# Estimates from a network trained on simulations

With ML-r2SCAN, we obtain for cubic pyrochlore thulium pyrogermanate a total (electronic + ionic) dielectric constant of 17. Calculations on Nd2YScS6 (space group P21/c) with ML-r2SCAN yield a total (electronic + ionic) dielectric constant of 20. With ML-r2SCAN+U and HSE06, we obtain for ordered Ba$_{0.5}$Sr$_{0.5}$Fe$_{2}$O$_{4}$ (space group Cmc2$_{1}$, No. 36) a total (electronic + ionic) dielectric constant of 13. With ML-r2SCAN+U and HSE06, we obtain for TmCrO$_{4}$ (thulium chromium oxide) (space group I4$_{1}$22, No. 98) a total (electronic + ionic) dielectric constant of 13.